These calculated values have been blurred a little, so none is exact

garnet Y₃Al₅O₁₂, diffusion of interstitial zirconium, doubly positive / approximate HSE06 (remark: At the highest saddle the closed shell isn't the lowest electronic state; If the spin changes on the way, to 2 unpaired electrons, the barrier in r2SCAN could be as low as 1.94 eV; If the spin changes on the way, to 2 unpaired electrons, the barrier in HSE06 could be as low as 2.12 eV) / E_mig for 3D diffusion: 1.92 eV
W (Im-3m), In migration by the vacancy mechanism, bcc, on W's site, paired with a vacancy of W / approximate r2SCAN / E_mig for 3D diffusion: 1.91 eV